These calculated values have been blurred a little, so none is exact

According to approximate hybrid DFT (HSE06), the Al-In pair (AlZn–InZn) in zinc-blende ZnSe has a binding energy (positive if they attract) (Fermi level at the valence band's top) of -0.22 eV.
At the approximate hybrid DFT (HSE06) level, Ti migration by the vacancy mechanism in HfO2 (space group Pca21) (polar orthorhombic, on Hf's site, paired with a vacancy of Hf, charge -4) shows a migration barrier (along [0 0 1]) of 2.62 eV.
At the approximate hybrid DFT (HSE06) level, the F-N pair (FO–NO) in α-aluminum(III) oxide shows a binding energy (positive if they attract) (F_O(+1) + N_O(+1) → F_O–N_O(+2)) of -0.18 eV.
According to approximate hybrid DFT (HSE06), O on C's site next to S on C's site in C (space group Fd-3m) (remark: O_C–S_C(-1) has rearranged away from the named sites; O_C–S_C(-2) has rearranged away from the named sites) has a transition level above valence band (-1/-2) of 4.79 eV.
According to approximate hybrid DFT (HSE06), the Hf-Li pair (HfGa–LiGa) in monoclinic gallium sesquioxide has a binding energy (positive if they attract) (Hf_Ga(+1) + Li_Ga(-1) → Hf_Ga–Li_Ga(0)) of 0.59 eV.
At the approximate hybrid DFT (HSE06) level, the C-Si pair (CN–SiAl) in wurtzite aluminium nitride (space group P6₃mc) shows a transition level above valence band (+2/+1) of -0.35 eV.
According to approximate hybrid DFT (HSE06), the La-Y pair (LaHf–YHf) in monoclinic hafnium zirconate (space group Pc) (ordered alloy) (remark: the host may rearrange around La_Hf–Y_Hf(+1); the host may rearrange around La_Hf(+1)) has a binding energy (positive if they attract) (La_Hf(+1) + Y_Hf(0) → La_Hf–Y_Hf(+1)) of 1.1 eV.
At the approximate hybrid DFT (HSE06) level, As on Si's site next to F on O's site in α-quartz SiO2 (space group P3221) shows a transition level above valence band (+2/0) of 1.44 eV.
According to approximate hybrid DFT (HSE06), N on C's site next to P on Si's site in 4H-SiC (space group P63mc) has a binding energy (positive if they attract) (between neutral defects) of 0.91 eV.
At the approximate DFT (r2SCAN) level, Y migration by the vacancy mechanism in BN (space group F-43m) (zinc-blende, on B's site, paired with a vacancy of B, charge -3) shows a migration barrier (in all three dimensions) of 4.72 eV.
According to approximate hybrid DFT (HSE06), the As-P pair (AsN–PN) in wurtzite gallium mononitride (space group P6₃mc) has a transition level above valence band (+1/0) of 1.03 eV.
According to approximate DFT (r2SCAN), migration of the Al interstitial in rutile germanium(IV) oxide (space group P4₂/mnm) (q=+3) has a migration barrier (along [0 0 1]) of 0.12 eV.
At the approximate hybrid DFT (HSE06) level, N on O's site next to N on O's site in InGaZnO4 (space group P2/m) (an ordered alloy) (remark: N_O–N_O(+3) may not be converged) shows a transition level above valence band (+3/+2) of 1.88 eV.
At the approximate hybrid DFT (HSE06) level, Si substituting for Y (SiY) in cubic yttrium sesquioxide (space group Ia-3) shows a transition level above valence band (+1/-1) of 4.47 eV.
According to approximate hybrid DFT (HSE06), the Zn-vacancy pair (ZnCu–VO) in cuprite (red copper oxide) has a transition level above valence band (+1/0) of 1.17 eV.
At the approximate hybrid DFT (HSE06) level, the N-vacancy pair (NS–VS) in 2H-tungsten(IV) sulfide shows a binding energy (positive if they attract) (N_S(0) + v_S(0) + h⁺ → N_S–v_S(+1)) of 0.53 eV.
According to approximate hybrid DFT (HSE06), Li migration by the interstitial mechanism in La2O3 (space group P-3m1) (hexagonal, charge +1) (remark: The lowest form's or the saddle's largest moves, in the smaller cell and then in HSE06, add up to over 0.8 Å, so HSE06's value is less sure) has a migration barrier (within the (0 0 1) plane) of 0.2 eV.
According to approximate hybrid DFT (HSE06), a sulfur–zinc divacancy (VS–VZn) in zinc-blende ZnS (space group F-43m) has a binding energy (positive if they attract) (between neutral defects) of 3.76 eV.
At the approximate hybrid DFT (HSE06) level, Ti on In's site next to Zn on In's site in bixbyite In2O3 (space group Ia-3) (remark: the host may rearrange around Ti_In–Zn_In(+2)) shows a transition level above valence band (+2/+1) of -0.05 eV.
According to approximate hybrid DFT (HSE06), the O-S pair (OP–SP) in zinc-blende gallium monophosphide (remark: the host may rearrange around O_P–S_P(0)) has a binding energy (positive if they attract) (O_P(-1) + S_P(+1) → O_P–S_P(0)) of 1.03 eV.
According to approximate DFT (r2SCAN), the Sc–vacancy pair moving on the In sublattice in zinc-blende indium monophosphide (space group F-43m) (q=-3) has a migration barrier (in all three dimensions) of 1.26 eV.
At the approximate hybrid DFT (HSE06) level, H migration by the interstitial mechanism in LaAlO3 (space group R-3c) (rhombohedral, charge -1) shows a migration barrier (within the (0 0 1) plane) of 1.09 eV.
At the approximate hybrid DFT (HSE06) level, the P-P pair (PSi–PSi) in beta-trisilicon tetranitride shows a binding energy (positive if they attract) (between neutral defects) of 2.79 eV.
According to approximate hybrid DFT (HSE06), N on As's site next to interstitial Li in zinc-blende GaAs (space group F-43m) has a binding energy (positive if they attract) (Fermi level at the valence band's top) of -0.31 eV.
According to approximate hybrid DFT (HSE06), the Al-N pair (AlZn–NTe) in cubic zinc telluride (space group F-43m) has a binding energy (positive if they attract) (Al_Zn(+1) + N_Te(-1) → Al_Zn–N_Te(0)) of 0.73 eV.